Predictions of a model fitted to DFT for real and hypothetical materials (not first-principles results)

GePRb3Se7 (space group P-1, triclinic), point defect Br_Se by ML-HSE06 (remark: further charges may be stable) -> (+/0) charge transition level above the VBM 1.2 eV
AlBr3 (space group R-3c, rhombohedral), point defect Al_i by ML-DD-RSH-CAM (remark: further charges may be stable) -> (+/0) charge transition level above the VBM 4.3 eV
CaGe2MgO6 (space group C2/c, monoclinic), point defect Ru_Ca by ML-r2SCAN with HSE06 band edges (remark: further charges may be stable) -> (+/0) charge transition level above the VBM 3.2 eV
MgO3Ti (space group R-3, rhombohedral), point defect Ti_Mg by ML-r2SCAN with HSE06 band edges (remark: further charges may be stable) -> (+/0) charge transition level above the VBM 4.4 eV
PRuSe (space group P2_1/c, monoclinic), point defect Cl_Se by ML-DD-RSH-CAM (remark: further charges may be stable) -> (+/0) charge transition level above the VBM 0.3 eV
Cu2HgGeS4 (space group Pmn21), Mn on Ge's site by ML-HSE06 (remark: further charges may be stable) -> (+/0) charge transition level above the VBM 0.1 eV
X1-La2O5Si, point defect Zr_La by ML-r2SCAN with HSE06 band edges (remark: further charges may be stable) -> (+/0) charge transition level above the VBM 5.3 eV
PdP2 (space group C2/c), Al on P's site by ML-HSE06 (remark: further charges may be stable) -> (+/0) charge transition level above the VBM 0.2 eV
Cd4OS3 (space group R3m, rhombohedral), point defect S_Cd by ML-r2SCAN+rVV10 with HSE06 band edges (remark: further charges may be stable) -> (+/0) charge transition level above the VBM 0.8 eV
Mo4O16P2Ra (space group R3, rhombohedral), point defect V_Mo by ML-HSE06 (remark: further charges may be stable) -> (+/0) charge transition level above the VBM 0.8 eV
CuC2N3 (space group Cmcm), Mg on Cu's site by ML-HSE06 (remark: further charges may be stable) -> (+/0) charge transition level above the VBM 3.1 eV
CsSm(CO3)2 (space group C2/c), Fe on Sm's site by ML-r2SCAN with HSE06 band edges (remark: further charges may be stable; 4f levels left out) -> (+/0) charge transition level above the VBM 1.0 eV
HgS3Sn (space group C222_1, orthorhombic), point defect F_S by ML-HSE06 (remark: further charges may be stable) -> (+/0) charge transition level above the VBM 1.7 eV
O2Si (space group C222_1, orthorhombic), point defect H_i by ML-r2SCAN with HSE06 band edges (remark: further charges may be stable) -> (+/0) charge transition level above the VBM 4.8 eV
Y3InO6 (space group Cc), In on Y's site by ML-r2SCAN with HSE06 band edges (remark: further charges may be stable) -> (+/0) charge transition level above the VBM 0.7 eV
Cu2Se3Ti (space group C2/m, monoclinic), point defect H_i by ML-HSE06 (remark: further charges may be stable) -> (+/0) charge transition level above the VBM 0.6 eV
In2AsP (space group P-4m2), As vacancy by ML-r2SCAN with HSE06 band edges (remark: further charges may be stable) -> (+/0) charge transition level above the VBM 0.8 eV
La2O2Se (space group P-3m1), Br on Se's site by ML-HSE06 (remark: further charges may be stable) -> (+/0) charge transition level above the VBM 3.3 eV
BaF2 (space group Pnma, orthorhombic), point defect Mn_i by ML-HSE06 (remark: further charges may be stable) -> (+/0) charge transition level above the VBM 6.3 eV
cooperite (PtS), point defect H_i by ML-HSE06 (remark: further charges may be stable) -> (+/0) charge transition level above the VBM 1.6 eV
Si2Ge3As4N4 (space group R-3), As vacancy by ML-DD-RSH-CAM (remark: further charges may be stable) -> (+/0) charge transition level above the VBM 0.6 eV
Ag3P6Sn5 (space group I-43m, cubic), point defect S_P by ML-HSE06 (remark: further charges may be stable) -> (+/0) charge transition level above the VBM 0.8 eV
Br6PtZn (space group R-3, rhombohedral), point defect Mn_Zn by ML-HSE06 (remark: further charges may be stable) -> (+/0) charge transition level above the VBM 0.2 eV
Ag2GeSe4Zn (space group I-4, tetragonal), point defect Sb_Ge by ML-r2SCAN with HSE06 band edges (remark: further charges may be stable) -> (+/0) charge transition level above the VBM 0.9 eV
AgSbSe2 (space group R-3m, rhombohedral), point defect Ag_i by ML-HSE06 (remark: further charges may be stable) -> (+/0) charge transition level above the VBM 0.3 eV
BO3Sc (space group R-3c, rhombohedral), point defect Hf_Sc by ML-r2SCAN with HSE06 band edges (remark: further charges may be stable) -> (+/0) charge transition level above the VBM 5.7 eV
AgCsTe (space group P-1, triclinic), point defect V_Te by ML-HSE06 (remark: further charges may be stable) -> (+/0) charge transition level above the VBM 0.6 eV
FSY (space group P4/nmm, tetragonal), point defect Li_i by ML-r2SCAN with HSE06 band edges (remark: further charges may be stable) -> (+/0) charge transition level above the VBM 2.3 eV
Fr2H6LiTl (space group R-3m, rhombohedral), point defect Fr_i by ML-r2SCAN with HSE06 band edges (remark: further charges may be stable) -> (+/0) charge transition level above the VBM 2.6 eV
C24H34N2O12 (space group P-1, triclinic), point defect C_i by ML-HSE06 (remark: further charges may be stable) -> (+/0) charge transition level above the VBM 1.6 eV
NaBaBO3 (space group C2/m), Y on Ba's site by ML-r2SCAN with HSE06 band edges (remark: further charges may be stable) -> (+/0) charge transition level above the VBM 4.9 eV
Cs2Te3 (space group Cmc21), Br on Te's site by ML-r2SCAN+rVV10 with HSE06 band edges (remark: further charges may be stable) -> (+/0) charge transition level above the VBM 0.6 eV